According to ML-r2SCAN+U+rVV10, cubic C3H3CoNaO6 [P213] has an electron effective mass m* of 39 m0.

According to ML-r2SCAN+rVV10, monoclinic SrAu2F12 [P21/m] has an electron effective mass m* of 3.7 m0.

At the ML-DFT-r2SCAN level, hexagonal Na2CO3 [P63/mmc] shows an electron effective mass m* of 0.62 m0.

At the ML-r2SCAN+rVV10 level, triclinic Cu14H18Cl2V2O2 [P-1] shows an electron effective mass m* of 2.48 m0.

At the ML-r2SCAN+U level, monoclinic FeNi2AsP2O13 [P21] shows an electron effective mass m* of 14.5 m0.

At the ML-DFT-r2SCAN level, trigonal ScTiSbO6 [P-31m] shows an electron effective mass m* of 1.31 m0.

At the ML-r2SCAN+U level, orthorhombic Ti2WO4 [Fdd2] shows an electron effective mass m* of 1.94 m0.

According to ML-DFT-r2SCAN, triclinic YGd7Ti6O24 [P1] has an electron effective mass m* of 4.1 m0.